InCoF₆ (indium cobalt fluoride) (R3̄, no. 148)
functional: ML-r2SCAN meta-GGA
reflectance in the transparent region below the gap: 0.061

GaIn₄P₅ (gallium indium phosphide) (Imm2, no. 44)
functional: ML-HSE06 hybrid DFT
reflectance in the transparent region below the gap: 0.25

ZrRuO₄ (zirconium ruthenium oxide) (P2₁/c, no. 14)
functional: ML-r2SCAN and r2SCAN+rVV10
reflectance in the transparent region below the gap: 0.27

Rb₄MgZnO₄ (rubidium magnesium zinc oxide) (C2, no. 5)
functional: ML-r2SCAN meta-GGA
reflectance in the transparent region below the gap: 0.07

HfZrZnCdN₄ (Pmn2₁, no. 31)
functional: ML-r2SCAN meta-GGA
reflectance in the transparent region below the gap: 0.19

Ag₂CuF₄ (silver copper fluoride) (P2₁/c, no. 14)
functional: ML-HSE06 hybrid DFT
reflectance in the transparent region below the gap: 0.067

Zn2DySbO6 (R3)
functional: ML-HSE06 hybrid DFT
reflectance in the transparent region below the gap: 0.10

Li₂SnP₆O₁₈ (P1, no. 1)
functional: ML-HSE06 hybrid DFT
reflectance in the transparent region below the gap: 0.046